crystal; symmetry; functional; elastic constant C33 [GPa]
CdAuF4; I4/mcm; ML-DFT-r2SCAN; 136
CoRu2Mg3; P4/mmm; ML-DFT-r2SCAN; 139
CeRuF6; R-3; ML-DFT-r2SCAN; 48
Ba3V9Mg2; Immm; ML-DFT-r2SCAN; 63
GaOF; Pmn21; ML-DFT-r2SCAN; 296
Cs2BaMo2O8; R-3m; ML-DFT-r2SCAN; 59
Pd3Si4; C2/m; ML-DFT-r2SCAN; 230
Mo2TaB2; Immm; ML-DFT-r2SCAN; 521
AlTi2As2O3; P63/mmc; ML-DFT-r2SCAN; 231
K3NaSi2Ni4C2; P3; ML-DFT-r2SCAN; 84
Ag5Se2Br; I4/mcm; ML-r2SCAN+rVV10; 51
Y3CoSi3; C2/m; ML-DFT-r2SCAN; 190
Pt3SiAs8; R-3; ML-r2SCAN+rVV10; 256
CaGe5IrRuRh5; C2/m; ML-DFT-r2SCAN; 256
SrAuYS3; C2; ML-DFT-r2SCAN; 90
BaMn(PO4)2; C2/m; ML-r2SCAN+U; 130
MgZnPtGa; P63mc; ML-DFT-r2SCAN; 168
EuNi2As2; I4/mmm; ML-DFT-r2SCAN; 121
Y3Ag3TeO8; R-3m; ML-DFT-r2SCAN; 153
MgV2S5; Cmcm; ML-r2SCAN+U; 76
YPdHg; P-62m; ML-DFT-r2SCAN; 118
LiScGaZr2N5; P3m1; ML-DFT-r2SCAN; 260
SnTaSe2; P-6m2; ML-DFT-r2SCAN; 153
Ca3Au2Ni; P4/mmm; ML-DFT-r2SCAN; 83